Properties predicted by machine learning for real and hypothetical materials (not simulated directly):

According to ML-r²SCAN+rVV10, melt-quenched amorphous Al<sub>20.2</sub>B<sub>7.9</sub>Li<sub>6.6</sub>Si<sub>6.6</sub>O<sub>58.7</sub> (remark: a learned potential made the glass) has a mass density of 2.57 g cm⁻³.